Estimates from a network trained on simulations for possibly hypothetical materials (not simulated directly):

ML-r²SCAN+rVV10 predicts that amorphous Se0.79Ge0.1As0.09Te0.02 (remark: a learned potential made the glass) has a ρ of 4.27 g/cc.

ML-HSE06 gives V on Sn's site in ZnSn2SiO5 [P1] (remark: further charges may be stable) an ε(0/+) − E_v of 0.95 eV.